Surrogate-model predictions

estimated r2SCAN+rVV10 run on Cu6Sn5 (110)/TiRe (100) interface finished: work of separation = 3.71 J/m²